Predictions of a model fitted to DFT for real and hypothetical materials.

Calculations on (TiO₂)₀.₃₇₅(HfO₂)₀.₃₇₅(La₂O₃)₀.₁₃₁(Al₂O₃)₀.₁₁₉ glass with ML-r2SCAN+rVV10 (remark: a learned potential made the glass) yield a Young's modulus E of 119 GPa.

Calculations on RbK₂PuO₅ (Immm) with ML-r2SCAN+U yield an electron band mass of 5.7 mₑ.